Estimates, from a fitted model

ML-estimated modulus of compression [GPa]
Cr4Co2GeO10: 204
K2.25Na0.75NiO2: 35.6
AuPTiZr: 152
Sr2ZnP2: 52
DySe (space group Pm-3m): 85
MnO3: 26.4
PdC: 170
Fe5B3: 230
MoNiP2: 187
Na2Si29: 79
Zr2In0.92Zn0.08C (space group P6_3/mmc): 128
Ga6P: 59
CaCu: 35.3
CoIr2: 300
Rb2Au4S3: 16.8
Tl3Hg0.8Co0.2I5: 15.4
BaVCoP2O9: 64
kieserite-type ZnH2SeO5: 49.5
Mo0.5Ge0.5Se2 (space group P63/mmc): 39.3
VNO: 119
BaGd2Al2O7: 155
CdMoH2O5: 47.1
ordered PdMo1.5W0.5: 253
RbCr(TeO3)2: 43.2
CaSmO2I: 54
Mg0.3Co1.7GeO4 (space group Fd-3m): 195
HfMn3: 130
Ti2AlC0.82N0.18: 147
MnCdSe3: 57
KAg3Bi4Te6S2: 35.7
YTaMg: 70
Cs7Zn4Cl15: 13.7